Surrogate-model predictions

| Compound | Theory | Remark | Work of separation [J/m²] |
|---|---|---|---|
| VN(100) [Fm-3m]/RbHgF3(100) [Pm-3m] interface | ML-predicted r2SCAN+rVV10 | this method failed a lab check: work of separation | 2.34 |
| I41/amd Sn(100) on Fd-3m ZnCr2O4(110) | ML-predicted r2SCAN+rVV10 | this method failed a lab check: work of separation | 1.19 |
| Fd-3m ZrMo2(110) on I-42d AgInTe2(110) | ML-predicted r2SCAN+rVV10 | this method failed a lab check: work of separation | 2.38 |
| MnBi(10-10) [P6_3/mmc]/Y2C3(110) [I-43d] interface | ML-predicted r2SCAN+rVV10 | - | 1.68 |
| Ge2Sb2Te5(0001) [P-3m1]/LaSeF(10-12) [P6_3/mmc] interface | ML-predicted r2SCAN+rVV10 | - | 0.41 |
| ZrTe(10-11) [P-6m2]/SrSn2As2(0001) [R-3m] interface | ML-predicted r2SCAN+rVV10 | - | 1.13 |
| NbN(10-11) [P-6m2]/KF(100) [Fm-3m] interface | ML-predicted r2SCAN+rVV10 | this method failed a lab check: work of separation | 0.83 |
| R-3m Ba2PCl(10-14) on P-4m2 AlInAs2(100) [zincblende (110)] | ML-predicted r2SCAN+rVV10 | - | 0.79 |
| Cr(111) [Im-3m]/CuI(10-10) [P6_3mc] interface | ML-predicted r2SCAN+rVV10 | this method failed a lab check: work of separation | 2.19 |
| PtTe2(0001) [P-3m1]/RuAl(100) [Pm-3m] interface | ML-predicted r2SCAN+rVV10 | - | 2.62 |
| TiGa3(001) [I4/mmm]/Ti2GaN(0001) [P6_3/mmc] interface | ML-predicted r2SCAN+rVV10 | - | 4.46 |
| NiS(02-21) [R3m]/ScNi2(111) [Fd-3m] interface | ML-predicted r2SCAN+rVV10 | - | 3.59 |